monolayer Sb2Te3 on Sn(101) by ML-r2SCAN+rVV10 → unrelaxed work of separation 0.44 J/m²
cesium potassium iodide Cs2KI3 in P-3m1, #164, K_{i} diffusion, ion charge: 1, path: the easiest by ML-r2SCAN+rVV10 on a learned potential's paths → migration barrier 0.28 eV